Neural-network predictions for possibly hypothetical materials (not first-principles results):

At the ML-r2SCAN+U level, WBiO$_4$ (space group P$\bar{1}$, #2) shows a formation energy of -1.85 eV per atom. According to ML-HSE06 hybrid DFT, the (010) CuSrP$_2$O$_7$ surface (space group P2$_1$/c, #14) (from the bulk band edges) has an ionisation energy of 7.85 eV. According to ML-HSE06 + spin-orbit coupling, InAs0.375P0.625/In0.75Al0.25P on CdS0.5Se0.5(110) (remark: this method failed a lab check) has a valence-band edge of InAs$_{0.375}$P$_{0.625}$ above that of In$_{0.75}$Al$_{0.25}$P of 0.20 eV. At the ML-r2SCAN+rVV10 level, UCs$_4$S$_5$ (space group I4, #79) shows a predicted bandgap of 1.19 eV. At the ML-r2SCAN meta-GGA level, a neutral Cu vacancy defect in Cu$_6$Ge$_5$ (space group C2/m, #12) (Cu-rich) shows a formation energy of 0.30 eV. According to ML-r2SCAN meta-GGA, the BP(001)–Pd$_3$Sn interface has an interfacial energy of 0.93 J m-2. At the ML-r2SCAN+U level, Ru$_3$SnTi$_2$O$_{12}$ (space group I4$_1$md, #109) shows a CBM effective mass of 2.76 mₑ. According to ML-r2SCAN+U+rVV10, PtB4O7 (space group Cmcm) has a bulk modulus K of 229 GPa. According to ML-r2SCAN meta-GGA, Be$_2$AcNdO$_5$ (space group P2$_1$/c, #14) (remark: without LO-TO splitting) has a highest Γ-point phonon frequency of 873 cm⁻¹. At the ML model of a calculation of effective masses (r2SCAN on HSE06's structure, without spin-orbit coupling) level, SnBeN$_2$ (space group Pca2$_1$, #29) shows a ⟨m$_h$*⟩ of 1.09 mₑ. At the ML-GGA-PBEsol level, Be$_2$RuSi (space group P4/mmm, #123) shows a room-temperature resistivity of 10.6 μΩ-cm. According to ML-r2SCAN meta-GGA, the (100) Ti$_2$Ga$_2$PW$_2$N surface (space group C2, #5) has an E$_{vac}$ − E$_F$ of 4.30 eV. According to ML-r2SCAN meta-GGA, ZrGaSi (space group F-43m) has a free-carrier plasma frequency of 5.97 eV. According to ML-r2SCAN+rVV10, amorphous Al53Si36La11 oxynitride with 21% N (remark: a learned potential made the glass) has a ΔE$_f$ of -2.75 eV per atom. According to ML-r2SCAN with HSE06 band edges, the diamond(110)–LaGa$_2$ interface (remark: this method failed a lab check) has an electron Schottky barrier of 4.08 eV. According to ML-r2SCAN meta-GGA, the CdS(10$\bar{1}$0)–SrSi interface has an interfacial energy of -1.71 J m-2. According to ML-HSE06 + spin-orbit coupling, an In$_x$Al$_{1-x}$As (x = 0.625)/In$_x$Ga$_{1-x}$Sb (x = 0.25) heterostructure, coherently strained to (001)-oriented GaSb (remark: this method failed a lab check) has a valence-band edge of In$_{0.625}$Al$_{0.375}$As above that of In$_{0.25}$Ga$_{0.75}$Sb of -0.75 eV. According to ML-RPBE, the (110) surface of Y2TlIn (space group Fm-3m) has an energy of adsorption of CO (GGA-RPBE) of -1.26 eV. At the ML-r2SCAN meta-GGA level, the (211) SnNbTi$_6$ surface (space group Pm$\bar{3}$, #200) shows an E$_{vac}$ − E$_F$ of 3.73 eV. At the ML-r2SCAN+rVV10 with HSE06 band edges level, the rhombohedral AlF$_3$(10$\bar{1}$4)/tetragonal SnO$_2$(100) heterojunction shows a valence-band edge of AlF$_3$ above that of SnO$_2$ of -2.47 eV. According to ML-r2SCAN+rVV10, α-Al(111)/tetragonal CuAu(001), fit 2 (remark: this method failed a lab check) has an interface separation energy of 3.47 J m-2. According to ML-HSE06 hybrid DFT, F on the O site in niobium pentoxide (space group C2/m, #12) (remark: further charges may be stable) has a transition level ε(+1/0) measured from the VBM of 3.50 eV. According to ML-HSE06 hybrid DFT, Li$_3$AlB$_2$O$_6$ (space group P$\bar{1}$, #2) has an ε$_∞$ of 2.45. According to ML-r2SCAN+rVV10, Ta in dilute solid solution in indium (space group C2/m, #12) has an enthalpy of dissolution of the solute from its elemental form of 1.89 eV. According to ML-r2SCAN meta-GGA, Mg$_2$Lu$_2$O$_5$ (space group Cmcm, #63) has a bulk modulus K of 152 GPa. According to ML-r2SCAN+rVV10 with HSE06 band edges, PtS$_2$ monolayer/Cu(110) (remark: this method failed a lab check) has an electron Schottky barrier of 0.99 eV. According to ML-r2SCAN meta-GGA, a solid solution of tin in tungsten at a temperature of 450 K has a free energy change per solute atom on segregation from the bulk to grain boundaries of -1.55 eV. At the ML-r2SCAN meta-GGA level, CuSrSi$_2$ (space group P2$_1$/m, #11) shows a bulk modulus K of 77 GPa. At the ML-r2SCAN+rVV10 level, amorphous Zn72Ga16In12 oxide (remark: a learned potential made the glass) shows a modulus of elasticity in tension of 95 GPa. According to ML-PBE0, Hf$_6$PbO$_{13}$ (space group P$\bar{1}$, #2) (remark: without LO-TO splitting) has a highest Γ-point phonon frequency of 812 cm⁻¹. According to ML-r2SCAN meta-GGA, the (10$\bar{1}$0) WHgGa$_2$S$_5$ surface (space group P6$_3$, #173) has an ionisation energy of 5.45 eV. According to ML-HSE06 + spin-orbit coupling, a ZnSe/In$_x$Al$_{1-x}$As (x = 0.8125) heterostructure, coherently strained to (110)-oriented CdS$_{0.4375}$Se$_{0.5625}$ (remark: this method failed a lab check) has a valence-band edge of ZnSe above that of In$_{0.8125}$Al$_{0.1875}$As of -0.64 eV.